Estimates for ideal, clean interfaces

Task: estimate the ML-predicted r2SCAN+rVV10 result for the BaWO4(101) (scheelite structure)–Rh(111) interface (remark: this method failed a lab check: a work of adhesion's change between two substrates).
Answer: W_sep 0.74 J/m^2